Properties predicted by machine learning (not simulated directly):

[ML-HSE06 with spin–orbit coupling] junction between In0.1875Al0.6875Ga0.125As and In0.3125Al0.6875As, strained to InP (001): predicted band gap E_g of the first layer = 1.67 eV
[ML-HSE06 with spin–orbit coupling] junction between GaAs0.0625Sb0.9375 and Cd0.4375Mg0.5625Se, strained to Zn0.25Cd0.75Se (001): predicted band gap E_g of the first layer = 0.65 eV
[ML-HSE06 with spin–orbit coupling] junction between AlAs0.75P0.25 and Al0.5Ga0.5As0.5P0.5, strained to GaAs0.1875P0.8125 (001): predicted band gap E_g of the first layer = 1.77 eV
[ML-HSE06 with spin–orbit coupling] junction between AlSb and In0.9375Al0.0625As0.8125P0.1875, strained to InAs (001): predicted band gap E_g of the first layer = 1.41 eV
[ML-HSE06 with spin–orbit coupling] junction between In0.125Al0.1875Ga0.6875As and Al0.25Ga0.75As, strained to AlAs0.125P0.875 (001): predicted band gap E_g of the first layer = 1.45 eV
[ML-HSE06 with spin–orbit coupling] junction between AlSb and In0.1875Al0.8125Sb, strained to InP (001): predicted band gap E_g of the first layer = 1.12 eV
[ML-HSE06 with spin–orbit coupling] junction between In0.1875Al0.375Ga0.4375As and Hg0.375Zn0.625Se, strained to InP (001): predicted band gap E_g of the first layer = 1.24 eV
[ML-HSE06 with spin–orbit coupling] In0.3125Ga0.6875As0.9375P0.0625/In0.0625Al0.9375As on GaSb(001): predicted band gap E_g of the first layer = 0.251 eV
[ML-HSE06 with spin–orbit coupling] junction between In0.1875Al0.75Ga0.0625As and Al0.375Ga0.625As0.8125Sb0.1875, strained to Si0.96875Sn0.03125 (001): predicted band gap E_g of the first layer = 1.43 eV
[ML-HSE06 with spin–orbit coupling] junction between MgSe0.125Te0.875 and CdS0.125Te0.875, strained to ZnTe (001): predicted band gap E_g of the first layer = 2.68 eV
[ML-HSE06 with spin–orbit coupling] junction between In0.5Ga0.5P and In0.75Ga0.25As, strained to In0.375Al0.625As (001): predicted band gap E_g of the first layer = 1.54 eV
[ML-HSE06 with spin–orbit coupling] In0.5Al0.5P/Zn0.1875Mg0.8125Se on Ge(110): predicted band gap E_g of the first layer = 2.18 eV
[ML-HSE06 with spin–orbit coupling] Zn0.5625Mg0.4375Te/In0.8125Al0.1875As on InP(110): predicted band gap E_g of the first layer = 1.68 eV
[ML-HSE06 with spin–orbit coupling] junction between ZnTe and In0.25Al0.75As0.875P0.125, strained to In0.5Al0.5As (001): predicted band gap E_g of the first layer = 1.91 eV
[ML-HSE06 with spin–orbit coupling] Cd0.125Mg0.875Se/GaAs0.75Sb0.25 on InP(001): predicted band gap E_g of the first layer = 3.19 eV
[ML-HSE06 with spin–orbit coupling] junction between Al0.6875Ga0.3125As and Al0.25Ga0.75P, strained to Zn0.8125Cd0.1875Se (001): predicted band gap E_g of the first layer = 1.89 eV
[ML-HSE06 with spin–orbit coupling] junction between Cd0.25Mg0.75Se0.6875Te0.3125 and In0.9375Al0.0625As, strained to InP (001): predicted band gap E_g of the first layer = 2.19 eV
[ML-HSE06 with spin–orbit coupling] junction between Zn0.0625Mg0.9375S0.5625Se0.4375 and In0.4375Al0.5625As0.625P0.375, strained to InP (110): predicted band gap E_g of the first layer = 3.44 eV
[ML-HSE06 with spin–orbit coupling] junction between Zn0.1875Cd0.8125Se and In0.6875Ga0.3125As0.75Sb0.25, strained to GaSb (001): predicted band gap E_g of the first layer = 1.41 eV
[ML-HSE06 with spin–orbit coupling] junction between In0.3125Ga0.6875As0.75P0.25 and In0.1875Ga0.8125As0.625P0.375, strained to GaAs (001): predicted band gap E_g of the first layer = 1.16 eV
[ML-HSE06 with spin–orbit coupling] junction between Al0.5Ga0.5As and Al0.5Ga0.5As0.25Sb0.75, strained to GaAs (110): predicted band gap E_g of the first layer = 1.93 eV
[ML-HSE06 with spin–orbit coupling] junction between Zn0.0625Cd0.9375Se0.9375Te0.0625 and In0.3125Ga0.6875As0.3125Sb0.6875, strained to InAs0.8125Sb0.1875 (001): predicted band gap E_g of the first layer = 1.24 eV
[ML-HSE06 with spin–orbit coupling] GaAs0.125Sb0.875/GaAs on InP(001): predicted band gap E_g of the first layer = 0.63 eV
[ML-HSE06 with spin–orbit coupling] Ge/AlP on Zn0.375Mg0.625S(110): predicted band gap E_g of the first layer = 0.58 eV
[ML-HSE06 with spin–orbit coupling] Si0.5Ge0.5/Si0.375Ge0.625 on Ge(110): predicted band gap E_g of the first layer = 0.89 eV
[ML-HSE06 with spin–orbit coupling] junction between ZnS0.125Se0.875 and Hg0.5Zn0.5S0.3125Se0.6875, strained to ZnSe (110): predicted band gap E_g of the first layer = 2.36 eV
[ML-HSE06 with spin–orbit coupling] junction between Ge and MgS0.5625Se0.4375, strained to AlAs0.6875P0.3125 (001): predicted band gap E_g of the first layer = 0.78 eV
[ML-HSE06 with spin–orbit coupling] junction between Al0.25Ga0.75Sb and InAs, strained to InAs (110): predicted band gap E_g of the first layer = 0.88 eV
[ML-HSE06 with spin–orbit coupling] junction between GaAs0.875P0.125 and Si0.25Ge0.75, strained to GaAs (001): predicted band gap E_g of the first layer = 1.38 eV
[ML-HSE06 with spin–orbit coupling] junction between In0.875Ga0.125P and In0.875Ga0.125As0.5P0.5, strained to GaAs (001): predicted band gap E_g of the first layer = 1.48 eV
[ML-HSE06 with spin–orbit coupling] junction between In0.75Ga0.25As0.8125P0.1875 and In0.3125Al0.6875As0.875Sb0.125, strained to InP (001): predicted band gap E_g of the first layer = 0.63 eV
[ML-HSE06 with spin–orbit coupling] junction between Hg0.375Mg0.625S0.8125Te0.1875 and Al0.9375Ga0.0625As, strained to GaAs (001): predicted band gap E_g of the first layer = 1.70 eV